Estimated by a model fitted to DFT

With estimated HSE, we obtain for the complex formed by an Al dopant on a C site and an O dopant on a C site in 3C-silicon carbide [F-43m] an Eb (energy cost of separating the pair) for (Al_C–O_C) (q = +3) formed from Al_C (q = +1) + O_C (q = +2) of -0.1 eV.
Calculations on the complex formed by a B dopant on a Hf site and an interstitial Cu atom in monoclinic hafnium oxide with surrogate HSE yield an Eb (energy cost of separating the pair) for (B_Hf–Cu_i) (q = -3) formed from B_Hf (q = -2) + Cu_i (q = -1) of 1.6 eV.
Calculations on B on Al's site next to Br on O's site in α-Al2O3 [R-3c] with ML-predicted HSE yield an Eb (energy cost of separating the pair) for (B_Al–Br_O) (q = +2) formed from B_Al (q = +1) + Br_O (q = +1) of 0.95 eV.
Calculations on the complex formed by a substitutional In impurity and an interstitial Mn atom in Si (silicon) with ML-estimated HSE (remark: shallow levels aren't counted) yield a donor ionization energy (+1/0) of 0.3 eV.
With estimated HSE, we obtain for Cl on O's site next to interstitial Fe in rutile GeO2 [P42/mnm] (remark: shallow levels aren't counted) a double donor level (+2/+1) above Ev of 2.92 eV.
With ML-estimated HSE, we obtain for the complex formed by an Y dopant on a Ga site and a Zn dopant on a Ga site in GaN (gallium nitride) an Eb (energy cost of separating the pair) for (Y_Ga–Zn_Ga) (q = 0) formed from Y_Ga (q = 0) + Zn_Ga (q = 0) of 0.12 eV.
Calculations on the complex formed by a F dopant on an O site and a Fe dopant on a Si site in α-quartz silica with estimated HSE yield an Eb (energy cost of separating the pair) for (F_O–Fe_Si) (q = 0) formed from F_O (q = +1) + Fe_Si (q = -1) of 2.25 eV.
With estimated HSE, we obtain for Ta on Ti's site next to Te on O's site in anatase TiO2 [I41/amd] (remark: shallow levels aren't counted) a transition level (+3/+1) above Ev of 1.94 eV.
Calculations on As on Ga's site next to C on O's site in beta-Ga2O3 [C2/m] with surrogate HSE yield an Eb (energy cost of separating the pair) for (As_Ga–C_O) (q = +1) formed from As_Ga (q = +1) + C_O (q = 0) of 1.56 eV.
Calculations on the complex formed by a Cd dopant on an In site and a Mg dopant on a Zn site in InGaZnO4 (IGZO) [P2/m] (an ordered alloy) with ML-estimated HSE (remark: shallow levels aren't counted) yield a donor level (+1/0) above Ev of 0.1 eV.
With ML-estimated HSE, we obtain for Ag on Zr's site next to O on Zr's site in monoclinic ZrO2 [P21/c] (remark: shallow levels aren't counted) a transition level (-5/-7) above Ev of 4.74 eV.
With ML-predicted HSE, we obtain for the complex formed by a Mo dopant on a La site and a Zr dopant on a La site in hexagonal lanthanum oxide [P-3m1] an Eb (energy cost of separating the pair) for (Mo_La–Zr_La) (q = -3) formed from Mo_La (q = -2) + Zr_La (q = -1) of 0.51 eV.